Surrogate-model predictions for possibly hypothetical materials (not first-principles results).

CaVO(PO₄) (space group C2/c); ML-r2SCAN+U; shear modulus: 60 GPa
Mg4FeCo4Re6Rh (space group P-3); ML-DFT (r2SCAN); shear modulus: 87 GPa